CrSr2F8 (space group C2/m), T/K = 300 by ML-r2SCAN+U → lattice contribution to thermal conductivity in the isotopically pure limit 1.8 W m⁻¹ K⁻¹
Sr3Fr2BAsO4 (space group Cmmm) by ML-r2SCAN+rVV10 → isotope-pure κph at room temperature, averaged over directions (BTE, r2SCAN) 1.5 W m⁻¹ K⁻¹